Crystal; Symmetry; Case; Theory; Remark; Result
Rb3AgSi4; Pmmn; -; ML-r²SCAN; -; E_form -0.13 eV/atom
P-3m1 SrMg2As2 (10-11) on a Cmcm LaRh (010) substrate; -; -; ML-r²SCAN+rVV10; this method failed a lab check; ideal work of separation (W_sep) 1.18 J/m2
Ag2SnGeBr6; R3; -; ML-r²SCAN; -; electronic part of the relative permittivity at the r²SCAN level 4.88
ordered Sr0.25Ca0.75S; Pm-3m; Os interstitial defect; an ML model of the study of a defect (r²SCAN, against HSE06's band edges, with one trapped carrier's self-interaction removed); further charges may be stable; defect formation energy for a midgap Fermi level, minimized over the allowed atomic chemical potentials 4.79 eV
bilayer TiSe2; -; -; ML-r²SCAN+rVV10; this method failed a lab check; work of adhesion (Wad) 0.329 J/m2
LiAgIn2Te4; P21; -; ML-r²SCAN+rVV10; -; bulk modulus B0 33.4 GPa
Pt3Sn(111) on LiYF4(112) (scheelite structure); -; -; ML-r²SCAN+rVV10 with HSE06 band edges; -; φBn 4.71 eV
amorphous Sb oxynitride with 25% N; -; -; ML-HSE; a learned potential made the glass; predicted Eg including tail states 2.63 eV
amorphous BLaO3/GaN interface; -; -; ML-r²SCAN with hybrid band edges; "a learned potential made the glass; this method failed a lab check"; barrier height for electrons going from GaN to BLaO3 2.64 eV
BaSrCdSeO6; F-43m; -; ML-r²SCAN; -; electron effective mass m* 0.246 mₑ
Pb2IrO6; Pnnm; neutral Ir vacancy, in the iridium-rich limit; ML-r²SCAN; -; defect formation energy 5.92 eV
Ba3Y3AsPd13Au4; P-3m1; -; ML-r²SCAN+rVV10; -; predicted band gap 0.00 eV